These notes report only estimates from a machine-learned model of what the named methods would give, not calculations or measurements. Some random noise has been added.

The surrogate r2SCAN interfacial segregation energy for one W atom in an interstitial position at an interface site in the Er (hcp)/Si(001) stack (remark: an idealized interface) is about -2.43 eV.
The surrogate r2SCAN functional places the segregation energy per atom (most stable interface position minus a position inside the semiconductor) for C at an interstitial site at the buried interface of Os (hcp)-covered Si(001) (remark: an idealized interface) at -3.3 eV.
Surrogate r2SCAN | substitutional C located at the Si(110)/Hf2Au (relaxed from COD 1510176) boundary (remark: an idealized interface) | segregation energy (dopant energy at the best interface site minus that inside the semiconductor) | -2.2 eV
For a system consisting of an interface between Li and SiGe(110) containing one Bi atom in place of a host Si atom (remark: an idealized interface), the surrogate r2SCAN interfacial dopant segregation energy is -1.79 eV.
The predicted dopant segregation energy (positive if the dopant prefers the semiconductor interior to every interface site) for one Hf atom in an interstitial position located at the Si(110)/CuS2 boundary (remark: an idealized interface), using surrogate r2SCAN, is about -5.1 eV.
Question: For interstitial vanadium at the interface between Rh and Si(111) (remark: an idealized interface), what is the segregation energy (final minus initial energy as the dopant leaves the semiconductor interior for the best interface site) in surrogate r2SCAN? Answer: about -1.7 eV.
Here the segregation energy per atom (most stable interface position minus a position inside the semiconductor) for a single Zn interstitial at the SiGe(110) face beneath a layer of Sb (remark: an idealized interface) is given by surrogate r2SCAN as -1.5 eV.
Using surrogate r2SCAN, we find that the segregation energy for a single Be atom replacing Si in the interfacial region of Cu (fcc)/Si(110) (remark: an idealized interface) is -1.2 eV.
For B on a host lattice site in the interfacial region of amorphous Ta0.7Ga0.3O2.2/Si(001) (remark: an idealized interface; a learned potential made the glass), the surrogate r2SCAN segregation energy (final minus initial energy as the dopant leaves the semiconductor interior for the best interface site) is -0.5 eV.
Surrogate r2SCAN predicts the segregation energy (minimum dopant energy over interface sites minus its energy within the semiconductor) for substitutional S at an interface site in the GdSi/SiGe(001) stack (remark: an idealized interface) to be -6.59 eV.
